None of the values below was calculated or measured; each is a machine-learned estimate of what the named method would yield. Some random noise has been added.

Within ML-predicted DFT (r2SCAN), the interface segregation energy for one lithium atom in an interstitial position at the interface between Os (hcp) and Ge(110) (remark: an idealized interface) comes to -0.63 eV.
For a single gold interstitial at the interface that Ge(001) forms with CoSi2 (remark: an idealized interface), the ML-predicted DFT (r2SCAN) segregation energy (energy change on moving the dopant from inside the semiconductor to its most stable interface site) is about -2.7 eV.
The value we adopt for the ML-predicted DFT (r2SCAN) best-site segregation energy of nitrogen on a host lattice site at the boundary between SiGe(110) and a film of NiGe (remark: an idealized interface) is -2.12 eV.
Note that the ML-predicted DFT (r2SCAN) interfacial segregation energy for one sulfur atom in an interstitial position at the IrSi (MnP type)/SiGe(110) interface (remark: an idealized interface) is -2.65 eV.
The segregation energy (minimum dopant energy over interface sites minus its energy within the semiconductor) that ML-predicted DFT (r2SCAN) assigns to the palladium interstitial at the buried interface of Zr5Si3-covered Si(111) (remark: an idealized interface) is about -1.7 eV.
Entry for substitutional tellurium at the Pt2Ga3/Ge(001) interface (remark: an idealized interface): ML-predicted DFT (r2SCAN) segregation energy per dopant atom = -2.0 eV.
The predicted minimum segregation energy (interface minus semiconductor interior, at the most favourable site) for substitutional indium at the Ge(001) face beneath a layer of Mo3Si (A15) (remark: an idealized interface), using ML-predicted DFT (r2SCAN), is about -1.1 eV.
